Machine-learning estimates, not calculations

{"formula": "ferroelectric orthorhombic HfO₂", "case": "La_Hf-W_Hf pair", "xc": "ML-HSE06", "remark": "shallow levels aren't counted", "(4−/2−) level relative to the valence band maximum [eV]": 5.22}